Task: estimate the ML-HSE06 + SOC result for the InAlN (31.25% In)/AlGaN (87.5% Al) interface, strained to GaN (0001) (remark: this method failed a lab check).
Answer: ΔEc (second layer relative to the first layer) 1.36 eV

Task: estimate the ML-HSE06 + SOC result for the In0.8125Ga0.1875As0.6875P0.3125/AlAsP (18.75% P) interface, strained to InP (001) (remark: this method failed a lab check).
Answer: ΔEc (second layer relative to the first layer) 0.51 eV

Task: estimate the ML-HSE06 + SOC result for the InAsP (50% P)/InAlAs (81.25% In) interface, strained to In0.0625Ga0.9375Sb (001) (remark: this method failed a lab check).
Answer: ΔEc (second layer relative to the first layer) 0.01 eV

Q: What does ML-HSE06 + SOC give for the HgCdS (50% Hg)/Hg0.1875Cd0.1875Mg0.625S0.9375Te0.0625 interface, strained to GaSb (110) (remark: this method failed a lab check)?
A: The ΔEc (second layer relative to the first layer) is 0.80 eV.

Q: What does ML-HSE06 + SOC give for the In0.375Al0.4375Ga0.1875P/ZnSe interface, strained to GaAs (001) (remark: this method failed a lab check)?
A: The ΔEc (second layer relative to the first layer) is -0.08 eV.

Q: What does ML-HSE06 + SOC give for the In0.375Al0.625As0.6875P0.3125/GaAsSb (12.5% Sb) interface, strained to GaAs (110) (remark: this method failed a lab check)?
A: The ΔEc (second layer relative to the first layer) is -0.09 eV.

Task: estimate the ML-HSE06 + SOC result for the In0.1875Al0.375Ga0.4375As/In0.5Al0.5As0.75Sb0.25 interface, strained to In0.3125Ga0.6875As (110) (remark: this method failed a lab check).
Answer: ΔEc (second layer relative to the first layer) 0.07 eV

Q: What does ML-HSE06 + SOC give for the GaAs/GeSn (12.5% Sn) interface, strained to GaP (001) (remark: this method failed a lab check)?
A: The ΔEc (second layer relative to the first layer) is -0.43 eV.